Crystal	Space group	Method	Result
tetragonal HfMoNiTi	P4mm, tetragonal	ML-DFT-r2SCAN	second-order elastic constant C44 42.1 GPa
Rb2SeBr4Cl2	I4/mmm	ML-r2SCAN+rVV10 shifted to the HSE06 gap	c-axis refractive index at 589 nm 2.40